Estimates for ideal, clean interfaces

formula, functional, remark, W_sep [J/m²]
LaRh₂(100)/Sr₂Ta₂O₇(010) stack, ML-predicted r2SCAN+rVV10, this method failed a lab check: work of separation, 1.11
CoPt(100)/LaGaO₃(001) stack, ML-predicted r2SCAN+rVV10, this method failed a lab check: work of separation, 2.04
TiAl(110)/VB₂(10-11) stack, ML-predicted r2SCAN+rVV10, -, 3.7
CuPd(110) on Ta-ended TaN(10−12) (tungsten carbide structure), ML-predicted r2SCAN+rVV10, "this method has passed no lab check, and failed one on pairs that react", 4.12
TaN(10-10) (P-62m)/KAgO(110) stack, ML-predicted r2SCAN+rVV10, this method failed a lab check: work of separation, 3.15
Al(100)/XeF₄(10-2) stack, ML-predicted r2SCAN+rVV10, this method failed a lab check: work of separation, 5.34
Pd₃Sn(110)/Cu(111) stack, ML-predicted r2SCAN+rVV10, -, 3.1
NiAl(110)/MoB(112) stack, ML-predicted r2SCAN+rVV10, "this method has passed no lab check, and failed one on pairs that react", 3.49
CaTi₂O₄(001)/TaNi₃(100) stack, ML-predicted r2SCAN+rVV10, -, 2.74
V(110)/TiB(101) stack, ML-predicted r2SCAN+rVV10, "this method has passed no lab check, and failed one on pairs that react", 5.06
RbNdS₂(10-14)/Ca₂SiO₄(010) stack, ML-predicted r2SCAN+rVV10, -, 0.86
Ti₆Ge₅(110)/NbAs(001) stack, ML-predicted r2SCAN+rVV10, -, 3.8
I4/mmm TaNi2(110) on P4/mmm CoPt(101), ML-predicted r2SCAN+rVV10, -, 4.98
Au(111)/Ti-terminated Ti₂AlN(0001) stack, ML-predicted r2SCAN+rVV10, "this method has passed no lab check, and failed one on pairs that react", 4.59
TiSi(110)/YN(100) stack, ML-predicted r2SCAN+rVV10, this method failed a lab check: work of separation, 1.4
PrHg(100)/TiO₂(112) (I4₁/amd) stack, ML-predicted r2SCAN+rVV10, this method failed a lab check: work of separation, 2.5